Rough figures, taken from calculations and perturbed at random

approximate HSE06 run on zinc-blende carborundum, C-site O paired with an interstitial H atom finished: binding energy (positive means attraction) for O_C⁺² + Hᵢ⁺¹ → (O_C–Hᵢ)⁺³ = -0.82 eV
approximate HSE06 run on monoclinic hafnium dioxide (P2₁/c), Hf-site Si paired with an interstitial N atom (remark: N_i can rearrange into a lower defect) finished: binding energy (positive means attraction) for neutral defects = 1.52 eV
approximate HSE06 run on GaAs (gallium(III) arsenide), Ga-on-As antisite finished: (0/−1) thermodynamic transition level above the valence band edge = 0.98 eV
approximate HSE06 run on β-gallia (C2/m), Ga-site In paired with Ga-site Li finished: binding energy (positive means attraction) for neutral defects = 0.08 eV
approximate HSE06 run on alpha-quartz silicon dioxide, Si-site B paired with Si-site Ge finished: binding energy (positive means attraction) for B_Si⁰ + Ge_Si⁰ → (B_Si–Ge_Si)⁰ = 0.85 eV
approximate HSE06 run on 2H-tungsten disulphide (P6₃/mmc), S-site Cl paired with S-site Cl finished: binding energy (positive means attraction) for Cl_S⁰ + Cl_S⁰ → (Cl_S–Cl_S)⁰ = -0.16 eV
approximate HSE06 run on monoclinic ZrO2 (P21/c), N on O's site next to Si on Zr's site finished: (+2/−1) thermodynamic transition level above the valence band edge = 2.4 eV
approximate r2SCAN run on ZnO (zinc(II) oxide), Snᵢ migration, q=+4 (remark: r2SCAN's barrier changed by +0.32 eV from the smaller supercell to the larger, so it may not be converged in the cell's size; In r2SCAN another form that isn't compact lies up to 0.3 eV below the one that the barrier counts from) finished: migration barrier within the (0 0 1) plane = 1.57 eV
approximate HSE06 run on alpha-aluminium oxide, Al-site C paired with O-site C (remark: a level of C_Al–C_O may be missing) finished: binding energy (positive means attraction) for neutral defects = 5.81 eV
approximate HSE06 run on InGaZnO₄ (indium gallium zinc oxide) (P2/m), O-site N paired with Ga-site Si, chemically ordered alloy (remark: the host may rearrange around N_O(+2)) finished: binding energy (positive means attraction) for N_O⁺² + Si_Ga⁺¹ → (N_O–Si_Ga)⁺³ = 0.07 eV
approximate HSE06 run on rhombohedral lanthanum aluminum oxide (R3̄c), La-site Ca paired with Al-site Si finished: (+1/0) thermodynamic transition level above the valence band edge = 0.23 eV
approximate HSE06 run on GaN (gallium(III) nitride), Ga-site Ca paired with an interstitial H atom finished: binding energy (positive means attraction) for Ca_Ga⁻¹ + Hᵢ⁺¹ → (Ca_Ga–Hᵢ)⁰ = 1.29 eV
approximate r2SCAN run on anatase titania, Geᵢ migration, q=+4 finished: E_mig for 3D diffusion = 1.2 eV
approximate HSE06 run on Ge (germanium), S substitutional paired with a Si substitutional finished: (+1/0) thermodynamic transition level above the valence band edge = 0.46 eV
approximate HSE06 run on zircon-type hafnium orthosilicate, Hf-site La paired with Si-site P finished: binding energy (positive means attraction) for La_Hf⁻¹ + P_Si⁺¹ → (La_Hf–P_Si)⁰ = 0.69 eV
approximate r2SCAN run on bixbyite yttrium(III) oxide, Geᵢ migration, q=+4 finished: E_mig for 3D diffusion = 2.09 eV
approximate HSE06 run on rutile germanium oxide, Ge-site Ga paired with an O vacancy finished: binding energy (positive means attraction) for EF = Ev + Eg/2 = 0.94 eV
approximate r2SCAN run on tetragonal stannous oxide, Brᵢ migration, q=-1 (remark: The lowest form's or the saddle's largest moves, in the smaller cell and then in HSE06, add up to over 0.8 Å, so HSE06's value is less sure) finished: migration barrier within the (0 0 1) plane = 0.65 eV
approximate r2SCAN run on CoSi2 (Fm-3m), Ta migration by the vacancy mechanism, fluorite-type, on Co's site, paired with a vacancy of Co finished: E_mig for 3D diffusion = 2.89 eV
approximate r2SCAN run on rhombohedral lithium metatantalate, V_O-mediated F_O diffusion, q=+1 finished: migration barrier at least along [1 2 1̄] = 2.28 eV
approximate HSE06 run on HfZrO4 (Pc), Ga on Hf's site next to Ga on Hf's site, an ordered alloy (remark: some electrons of Ga_Hf–Ga_Hf(-4) may be the host's own; some electrons of Ga_Hf(-3) may be the host's own; the host may rearrange around Ga_Hf(-3)) finished: binding energy (positive means attraction) for n-type limit, EF = Ec = -0.66 eV
approximate HSE06 run on bixbyite In2O3 (Ia-3), Mg on In's site next to W on In's site finished: binding energy (positive means attraction) for Mg_In⁻¹ + W_In⁺³ → (Mg_In–W_In)⁺² = 1.4 eV
approximate HSE06 run on h-boron nitride (P6₃/mmc), B-site Al paired with B-site Al (remark: Al_B–Al_B(0) has rearranged away from the named sites) finished: binding energy (positive means attraction) for neutral defects = 1.22 eV
approximate HSE06 run on Si (elemental silicon), Bi substitutional paired with an interstitial Cl atom finished: binding energy (positive means attraction) for neutral defects = 0.27 eV